Properties predicted by machine learning for known or invented materials (not calculations):

According to ML-HSE, Ca3GeSe4 (Pmm2) has a high-frequency relative permittivity of 7.4.

According to ML-HSE, Fe(H2AsO2)3 (R-3) has a high-frequency relative permittivity of 3.3.

According to ML-r²SCAN and HSE06, MnGaAlS4 (I-4) has a high-frequency relative permittivity of 4.8.

At the ML-r²SCAN and PBEsol+U level, Na2Cd12S15 (P1) shows a high-frequency relative permittivity of 6.1.

According to ML-r²SCAN, SrBeF4 (Pnma) has a high-frequency relative permittivity of 2.1.

At the ML-HSE level, Lu8Zr5O22 (Amm2) shows a high-frequency relative permittivity of 3.9.

At the ML-r²SCAN+U+rVV10 and HSE06 level, C10H6ZnN4NiS4 (P4_2/mmc) shows a high-frequency relative permittivity of 3.4.

At the ML-HSE level, CaMg3VO5 (R3m) shows a high-frequency relative permittivity of 3.6.

At the ML-r²SCAN+U and HSE06 level, Sr3In2Ni12P6O33 (R-3) shows a high-frequency relative permittivity of 3.5.

At the ML-HSE level, N3F8 (P2_1/c) shows a high-frequency relative permittivity of 2.0.

According to ML-HSE, AcAgAs2S6 (P-31c) has a high-frequency relative permittivity of 5.5.

At the ML-r²SCAN level, LiAs3Re6Te3S8 (R-3c) shows a high-frequency dielectric constant ε_∞ (r2SCAN) of 12.

At the ML-r²SCAN level, BaAg2SnS4 (I222) shows a high-frequency dielectric constant ε_∞ (r2SCAN) of 6.0.

At the ML-HSE level, UInIrO6 (P-31c) shows a high-frequency relative permittivity of 5.8.

According to ML-HSE, BiAuO2 (R-3m) has a high-frequency relative permittivity of 5.8.

According to ML-HSE06, on the structure from r²SCAN, CsAg2AsO4 (I-42m) has a high-frequency dielectric constant (HSE06) of 3.3.

According to ML-r²SCAN+U+rVV10 and HSE06, Suzuki-type Li6CoCl8 has a high-frequency relative permittivity of 2.9.

According to ML-HSE, ScWTaO6 (P4_2nm) has a high-frequency relative permittivity of 5.6.

According to ML-r²SCAN, TiTaN3 (R3c) has a high-frequency relative permittivity of 13.

According to ML-HSE, C8H4N2O2 (P2_1/c) has a high-frequency relative permittivity of 3.2.

According to ML-HSE, BaSi(PO4)2 (R-3m) has a high-frequency relative permittivity of 2.7.

According to ML-HSE, LiAgC2 (P-1) has a high-frequency relative permittivity of 4.5.

At the ML-r²SCAN level, (BF3)(PF3) (P2_1/m) shows a high-frequency dielectric constant ε_∞ (r2SCAN) of 2.0.

According to ML-HSE, La2SrTiO6 (R-3) has a high-frequency relative permittivity of 4.2.

According to ML-HSE, SnGe2Te9Pb9S3 (P6_3/mmc) has a high-frequency relative permittivity of 20.

At the ML-HSE level, Cs2CuGaI6 (Imm2) shows a high-frequency relative permittivity of 3.9.

At the ML-HSE level, TlMnZrF7 (Cmcm) shows a high-frequency relative permittivity of 2.5.

At the ML-HSE level, Pd2In2S7 (Fd-3m) shows a high-frequency relative permittivity of 13.

At the ML-r²SCAN level, Li4P2O7 (P-1) shows a high-frequency relative permittivity of 2.3.

According to ML-r²SCAN, SrSb2O6 (strontium metaantimonate) (P6_3/mcm) has a high-frequency dielectric constant ε_∞ (r2SCAN) of 3.2.

According to ML-HSE, Fr3SbS4 (I-43m) has a high-frequency relative permittivity of 3.5.

At the ML-r²SCAN and PBEsol+U level, Zn3BN3 (R3c) shows a high-frequency relative permittivity of 6.1.